Estimated by a model fitted to DFT

{"formula": "4H-silicon carbide", "case": "Bi-Ge pair (Bi_{C}–Ge_{Si})", "xc": "surrogate HSE06", "remark": "shallow levels aren't counted", "transition level above valence band (+2/+1) [eV]": 0.26}
{"formula": "monoclinic gallium(III) oxide", "case": "Cu-vacancy pair (Cu_{Ga}–V_{Ga})", "xc": "ML-predicted HSE06", "remark": "shallow levels aren't counted", "transition level above valence band (0/-1) [eV]": 1.65}